Properties predicted by machine learning (not first-principles results)

At the ML-r²SCAN level, glassy As₃₆Te₅₆S₈ (remark: a learned potential made the glass) shows a static dielectric constant of 25.0. At the ML-r²SCAN level, amorphous Si43Y39Co18 oxide (remark: a learned potential made the glass) shows a static dielectric constant of 11.0. At the ML-r²SCAN level, amorphous Ta70Sc30 oxide (remark: a learned potential made the glass) shows a static dielectric constant of 19.1. According to ML-r²SCAN, glassy Hf₀.₄₈Zr₀.₃₃Al₀.₁₉O₁.₇₆₆N₀.₀₉₃ (remark: a learned potential made the glass) has a static dielectric constant of 19.5. According to ML-r²SCAN, glassy 33.6Al₂O₃–50.7HfO₂–15.7La₂O₃ (mol%) (remark: a learned potential made the glass) has a static dielectric constant of 15.8. According to ML-r²SCAN, amorphous Hf60Ta20Nb20 oxide (remark: a learned potential made the glass) has a static dielectric constant of 19.6. At the ML-r²SCAN level, amorphous H43C30B17O10 at 2.284 g/cm³ (remark: a learned potential made the glass) shows a static dielectric constant of 6.18. According to ML-r²SCAN, glassy 58.2SnO₂–26.6In₂O₃–15.2HfO₂ (mol%) (remark: a learned potential made the glass) has a static dielectric constant of 15.9. At the ML-r²SCAN level, amorphous Al41Bi34Mg25 oxide (remark: a learned potential made the glass) shows a static dielectric constant of 14.5. At the ML-r²SCAN level, glassy Sb₄₁Se₅₉ (remark: a learned potential made the glass) shows a static dielectric constant of 28.4. At the ML-r²SCAN level, glassy Zn₂₈Te₆₁Se₁₁ (remark: a learned potential made the glass) shows a static dielectric constant of 22.6. At the ML-r²SCAN level, amorphous Si75B14Pb11 oxynitride with 20% N (remark: a learned potential made the glass) shows a static dielectric constant of 5.96. According to ML-r²SCAN, amorphous Si57Hf43 oxide (remark: a learned potential made the glass) has a static dielectric constant of 8.0. According to ML-r²SCAN, amorphous Hf39Sb36Te25 (remark: a learned potential made the glass) has a static dielectric constant of 21.8. At the ML-r²SCAN level, glassy Al₀.₇₁Si₀.₂₂Hf₀.₀₇O₁.₅₂₅N₀.₀₈ (remark: a learned potential made the glass) shows a static dielectric constant of 8.3. At the ML-r²SCAN level, glassy 50.4Bi₂O₃–31.6WO₃–18ZnO (mol%) (remark: a learned potential made the glass) shows a static dielectric constant of 23.7. According to ML-r²SCAN, amorphous Ge37Ga34Se16Te13 (remark: a learned potential made the glass) has a static dielectric constant of 18.7. According to ML-r²SCAN, glassy 44TiO₂–26HfO₂–18ZrO₂–12SiO₂ (mol%) (remark: a learned potential made the glass) has a static dielectric constant of 20.3. At the ML-r²SCAN level, glassy 56.3Ga₂O₃–31.9MgO–11.8In₂O₃ (mol%) (remark: a learned potential made the glass) shows a static dielectric constant of 11.7. According to ML-r²SCAN, amorphous Sb17Ge20Se40Te23 (remark: a learned potential made the glass) has a static dielectric constant of 19.4. According to ML-r²SCAN, glassy 94GeO₂–6HfO₂ (mol%) (remark: a learned potential made the glass) has a static dielectric constant of 6.16. At the ML-r²SCAN level, amorphous Ti79Zr21 oxide (remark: a learned potential made the glass) shows a static dielectric constant of 30.2. According to ML-r²SCAN, glassy 80La₂O₃–20Nb₂O₅ (mol%) (remark: a learned potential made the glass) has a static dielectric constant of 25.6. According to ML-r²SCAN, glassy 84.4SiO₂–12.1Al₂O₃–3.5B₂O₃ (mol%) (remark: a learned potential made the glass) has a static dielectric constant of 4.26. According to ML-r²SCAN, glassy Si₀.₈₆Zr₀.₁₄O₀.₆₁₅N₀.₉₂₃ (remark: a learned potential made the glass) has a static dielectric constant of 8.8. At the ML-r²SCAN level, amorphous Si65P15N14Ge6 oxide (remark: a learned potential made the glass) shows a static dielectric constant of 4.44. According to ML-r²SCAN, glassy Sb₂₂S₄₂Se₃₆ (remark: a learned potential made the glass) has a static dielectric constant of 14.5. At the ML-r²SCAN level, amorphous Ti51Co49 oxide (remark: a learned potential made the glass) shows a static dielectric constant of 22.6. According to ML-r²SCAN, glassy 64.9ZrO₂–21.6P₂O₅–13.5K₂O (mol%) (remark: a learned potential made the glass) has a static dielectric constant of 11.5. According to ML-r²SCAN, amorphous Si57B43 oxynitride with 48% N (remark: a learned potential made the glass) has a static dielectric constant of 5.12. According to ML-r²SCAN, amorphous Ga72Al18Mg10 oxide (remark: a learned potential made the glass) has a static dielectric constant of 10.6. According to ML-r²SCAN, glassy 72.6ZnO–17.8In₂O₃–9.6Al₂O₃ (mol%) (remark: a learned potential made the glass) has a static dielectric constant of 13.0.